# Predictions of a model fitted to DFT for possibly hypothetical materials (not simulated directly)

At the ML-DFT-r2SCAN level, Mg7Mn56BeN16 in I4/mmm shows an estimated energy gap of 0.00 eV.
According to ML-DFT-r2SCAN, Mg4Pt2Pd in R-3m has an estimated energy gap of 0.00 eV.
According to ML-DFT-r2SCAN, the sodium uranium tin sulfide Na₃USn₂S₆ in R-3, rhombohedral has an estimated energy gap of 0.88 eV.
According to ML-DFT-r2SCAN, RhInSn2 in P4/mmm has an estimated energy gap of 0.00 eV.
At the ML-rev-vdW-DF2 level, B₂C₂Ni in P2₁/c, monoclinic shows an estimated energy gap of 0.00 eV.
At the ML-r2SCAN+U level, the lead titanium oxide Pb₃TiO₄ in Cm, monoclinic shows an estimated energy gap of 0.00 eV.
According to ML-DFT-r2SCAN, Co₆GeSb₂Si₃ in I4mm, tetragonal has an estimated energy gap of 0.00 eV.
At the ML-r2SCAN+rVV10 level, the barium hafnium phosphide Ba₃HfP₃ in P2₁/c, monoclinic shows an estimated energy gap of 0.00 eV.
According to ML-r2SCAN+rVV10, the mercury scandium oxide HgScO₄ in P4/nbm, tetragonal has an estimated energy gap of 0.00 eV.
At the ML-r2SCAN+rVV10 level, the barium antimonide Ba₃Sb₂ in Pnma, orthorhombic shows an estimated energy gap of 0.86 eV.
At the ML-DFT-r2SCAN level, the Sr-Ca-Mg compound Sr₂Ca₇Mg₂ in C2/m, monoclinic shows an estimated energy gap of 0.00 eV.
According to ML-DFT-r2SCAN, the V-W-Cr compound VW₃Cr₄ in P4/mmm, tetragonal has an estimated energy gap of 0.00 eV.